Estimated by a model fitted to DFT

Compound, Functional, Work of separation [J m-2]
NaCl-type KH (110) with a tetragonal SrAu2O4 (110) overlayer, ML-estimated r2SCAN+rVV10, 1.84